Surrogate-model predictions for real and hypothetical materials (not calculations):

Calculations on the (100) surface of FeCuZn2 [P4/mmm] with ML-RPBE yield an E_ads of CH3 (RPBE) of 0.81 eV.
Calculations on the (110) facet of Hf2CoPd [Fm-3m] with ML-r2SCAN meta-GGA yield a r²SCAN ΔE_ads(H) of -0.92 eV.
With an ML model of the study of adsorption in HSE06 (starting from r²SCAN's structures), we obtain for the (021) facet of Pd5Se2 [C2/c] a ΔE_H* (HSE06) of -0.34 eV.
With ML-RPBE, we obtain for the (312) surface of MgIn2ZrP4 [I-4] a RPBE ΔE_ads(*H) of -0.06 eV.